# A fitted model's guesses for known or invented materials

| formula | space group | case | functional | remark | result |
|---|---|---|---|---|---|
| Pd7AsP2 | I4/mmm | - | ML-DFT-r2SCAN | - | bulk modulus B0 165 GPa |
| indium antimonate | P2/c | - | ML-DFT-r2SCAN | - | estimated E_gap 1.92 eV |
| ZrZn₂/F-terminated diamond (111) metal-semiconductor junction | - | - | ML-r2SCAN with HSE06 band edges | this method failed a lab check | Schottky barrier Φn 0.39 eV |
| β-(Al₀.₂₅Ga₀.₇₅)₂O₃/β-Al₀.₅In₀.₂₅Ga₁.₂₅O₃ interface on a (010) β-In₀.₂₅Ga₁.₇₅O₃ substrate | - | - | an ML model of a dielectric-dependent hybrid + SOC | this method failed a lab check | conduction band offset ΔEc (positive if lower in β-Al₀.₅Ga₁.₅O₃) -0.19 eV |
| CaCl₂ (100) [Pnnm] covered by AlSb (100) [F-43m] | - | - | ML-r2SCAN+rVV10 | this method failed a lab check | interface separation energy 0.57 J m-2 |
| Mg | I4/mmm | (105) surface | ML-DFT-r2SCAN | - | work function 3.72 eV |
| ordered Hf₀.₇₅Ti₀.₂₅PaCrO₆ | P-1 | - | ML-r2SCAN+U and HSE06 | - | static dielectric constant κ 22.3 |
| Cd2SO4 | P2/c | - | ML-DFT-r2SCAN | - | high-frequency dielectric constant ε∞ (r2SCAN) 3.60 |